Surrogate-model predictions

When Ba(i), q = +2 in ZrO2 (P21/c) (monoclinic) is calculated with ML-predicted r2SCAN, the migration barrier is 2.04 eV. When Ag hopping via vacancies in NiSi (Pnma) (orthorhombic, on Ni's site, paired with a vacancy of Ni) is calculated with surrogate r2SCAN, the migration barrier is 2.44 eV. We ran estimated r2SCAN on the +4 state of the Nb_C-V_C pair in 3C-SiC and found that its migration barrier is 5.87 eV. When the 0 state of interstitial Ge in wurtzite GaN is calculated with estimated r2SCAN, the hopping barrier for long-range diffusion is 1.15 eV. We ran ML-estimated r2SCAN on Ru hopping via vacancies in TiC (Fm-3m) (rock-salt, on C's site, paired with a vacancy of C) and found that its rate-limiting migration barrier is 4.65 eV. When Cr atom at an interstitial site, q = +2 in GeO2 (P42/mnm) (rutile) is calculated with estimated HSE06, the migration enthalpy is 1.15 eV. When Ag(i)(0) in HfO2 (P21/c) (monoclinic) is calculated with ML-predicted r2SCAN, the migration barrier is 2.11 eV. We ran estimated HSE06 on interstitially diffusing Si [+4] in ZnSe (F-43m) (zinc-blende) and found that its energy barrier for diffusion (excluding formation) is 1.85 eV. When the -5 state of Li substituting La and migrating via a La vacancy in La2O3 (hexagonal) is calculated with surrogate r2SCAN, the energy barrier for diffusion (excluding formation) is 1.28 eV. When the As_P–V_P complex, q = +3 in GaP (F-43m) (zinc-blende) is calculated with ML-estimated r2SCAN, the migration barrier is 2.4 eV. When the -1 state of the P interstitial in ZnTe (zinc-blende) is calculated with ML-estimated HSE06, the energy barrier for diffusion (excluding formation) is 0.72 eV. We ran ML-estimated r2SCAN on Re_i [0] in bulk hexagonal BN and found that its migration enthalpy is 0.52 eV. When the interstitial Pt atom with charge +2 in GaSb (F-43m) (zinc-blende) is calculated with ML-estimated r2SCAN, the kinetic barrier to long-range diffusion is 0.88 eV. We ran ML-predicted r2SCAN on S migration by the vacancy mechanism in Y2O3 (Ia-3) (bixbyite, on O's site, paired with a vacancy of O, charge +2) and found that its diffusion barrier is 1.87 eV. We ran ML-predicted HSE06 on the B_Mg-V_Mg pair with charge -1 in rock-salt MgO and found that its diffusion barrier is 2.13 eV.